Co-B-P metallic glass (29 at.% B and 10 at.% P, balance Co)
functional: ML-r²SCAN
remark: a learned potential made the glass
density: 7.60 g cm⁻³

Fe-Zn-B metallic glass (14 at.% Zn and 4 at.% B, balance Fe)
functional: ML-r²SCAN
remark: a learned potential made the glass
density: 7.58 g cm⁻³

Ta-Ti metallic glass (44 at.% Ti, balance Ta)
functional: ML-r²SCAN
remark: a learned potential made the glass
density: 11.42 g cm⁻³

amorphous Si67B19Al8Ca6 oxynitride with 50% N
functional: ML-r²SCAN+rVV10
remark: a learned potential made the glass
density: 2.63 g cm⁻³

a-N-B-Co (18 at.% B and 3 at.% Co, balance N)
functional: ML-r²SCAN
remark: a learned potential made the glass
density: 2.99 g cm⁻³

amorphous indium zinc silicon oxide (Zn/(In+Zn+Si) = 0.29, Si/(In+Zn+Si) = 0.16)
functional: ML-r²SCAN+rVV10
remark: a learned potential made the glass
density: 5.85 g cm⁻³

amorphous Mg73Ni27 oxynitride with 50% N
functional: ML-r²SCAN+rVV10
remark: a learned potential made the glass
density: 3.44 g cm⁻³

amorphous Mo85Ge9P6 oxide
functional: ML-r²SCAN+rVV10
remark: a learned potential made the glass
density: 4.39 g cm⁻³